Estimated by a model fitted to DFT

alpha-Al2O3 (space group R-3c), S on the O sublattice as a nearest neighbour of one Hf atom in place of a host Al atom | surrogate HSE06 (remark: shallow levels aren't counted) | ε(-1/-2) referenced to the valence band edge 7.92 eV
3C-silicon carbide (space group F-43m, #216), defect pair of vanadium replacing carbon and hydrogen in an interstitial position | estimated HSE06 (remark: shallow levels aren't counted) | E(0/2+) - E_VBM 1.18 eV
monoclinic HfO2, indium replacing a hafnium atom next to niobium at a hafnium site | ML-predicted HSE06 | binding energy (positive if they attract) (between neutral defects) 3.52 eV
wurtzite GaN (space group P63mc), C at a site normally held by Ga with interstitial Co as its nearest neighbour | ML-predicted HSE06 (remark: shallow levels aren't counted) | transition level above valence band (+3/+2) 1.01 eV